Machine-learning estimates, not calculations

P2<sub>1</sub>/m TaS<sub>3</sub> (10-2)/R-3m SrNiF<sub>6</sub> (11-20) interface / surrogate r²SCAN+rVV10 (remark: this method failed a lab check: work of separation) / work of separation 0.5 J/m²
I-42m Cu<sub>2</sub>CdSnS<sub>4</sub> (001)/I-42m Cu<sub>2</sub>WS<sub>4</sub> (001) interface / surrogate r²SCAN+rVV10 / work of separation 0.4 J/m²
Pm-3n Nb<sub>3</sub>Au (110)/P6<sub>3</sub>/mmc Ti (0001) interface / surrogate r²SCAN+rVV10 / work of separation 4.6 J/m²
film of CuAu (101) on TiO<sub>2</sub> (001) (brookite type) / surrogate r²SCAN+rVV10 (remark: this method failed a lab check: a work of adhesion's change between two substrates) / work of separation 0.8 J/m²
I4<sub>1</sub>/amd Mo<sub>2</sub>N (100)/Im-3m Nb (110) interface / surrogate r²SCAN+rVV10 / work of separation 4.4 J/m²
Pmmn Cu<sub>3</sub>Ge (100)/Pm-3m ZrRu (111) interface / surrogate r²SCAN+rVV10 / work of separation 3.7 J/m²
film of Au (111) on ruthenium diboride-type RuB<sub>2</sub> (210) / surrogate r²SCAN+rVV10 (remark: this method has passed no lab check, and failed one on pairs that react) / work of separation 2.7 J/m²
I4/mmm MoSi<sub>2</sub> (001)/P6<sub>3</sub>/m Ti<sub>3</sub>Se<sub>4</sub> (10-10) interface / surrogate r²SCAN+rVV10 / work of separation 1.7 J/m²
Pnma ZrGe (110)/P6<sub>3</sub>mc ZnO (10-10) interface / surrogate r²SCAN+rVV10 (remark: this method failed a lab check: work of separation) / work of separation 1.8 J/m²
Pbcn V2C(111) on F-43m GaSb(110) / surrogate r²SCAN+rVV10 (remark: this method failed a lab check: work of separation) / work of separation 2.4 J/m²
I4/mmm Ba<sub>2</sub>HfS<sub>4</sub> (110)/P-3m1 La<sub>2</sub>O<sub>3</sub> (0001) interface / surrogate r²SCAN+rVV10 / work of separation 0.9 J/m²
Fm-3m Co<sub>2</sub>MnSi (110)/Fm-3m NaCl (110) interface / surrogate r²SCAN+rVV10 (remark: this method failed a lab check: work of separation) / work of separation 0.6 J/m²
P6<sub>3</sub>mc CdSe (0001)A/P6<sub>3</sub>/mmc WS<sub>2</sub> (0001) interface / surrogate r²SCAN+rVV10 / work of separation 0.2 J/m²
Cmcm ZrSi<sub>2</sub> (010)/I4/m Zr<sub>5</sub>Te<sub>4</sub> (100) interface / surrogate r²SCAN+rVV10 / work of separation 1.2 J/m²
P4/mbm Ta<sub>3</sub>B<sub>2</sub> (100)/Pm-3m TiIr<sub>3</sub> (110) interface / surrogate r²SCAN+rVV10 / work of separation 6.2 J/m²
P-1 Nb<sub>2</sub>Se<sub>9</sub> (001)/I-42d CdGeAs<sub>2</sub> (100) interface / surrogate r²SCAN+rVV10 / work of separation 0.5 J/m²
F-43m BAs (111)B/R-3m RbTmO<sub>2</sub> (0001) interface / surrogate r²SCAN+rVV10 / work of separation 0.5 J/m²
I4/m Hf<sub>5</sub>Te<sub>4</sub> (110)/Cmcm YSi (010) interface / surrogate r²SCAN+rVV10 / work of separation 1.2 J/m²
P6<sub>2</sub>22 NbSi<sub>2</sub> (10-10)/Pnma Sb<sub>2</sub>Se<sub>3</sub> (100) interface / surrogate r²SCAN+rVV10 (remark: this method failed a lab check: work of separation) / work of separation 1.6 J/m²
Fm-3m LaMg3(110) on Fd-3m Bi2Ir2O7(110) / surrogate r²SCAN+rVV10 / work of separation 4.2 J/m²
film of Sn (100) on Co2Si-type Ni<sub>2</sub>Si (100) / surrogate r²SCAN+rVV10 (remark: this method has passed no lab check, and failed one on pairs that react) / work of separation 2.1 J/m²
P4/mmm FePt (001)/P-3m1 CaCd<sub>2</sub>As<sub>2</sub> (10-11) interface / surrogate r²SCAN+rVV10 (remark: this method failed a lab check: work of separation) / work of separation 2.6 J/m²
Fd-3m TiW (100) [bcc (100)]/F-43m TbNiSb (100) interface / surrogate r²SCAN+rVV10 (remark: this method failed a lab check: work of separation) / work of separation 3.3 J/m²
Pm-3n Mo3Si(110) on P63/mmc C(0001) / surrogate r²SCAN+rVV10 / work of separation 1 J/m²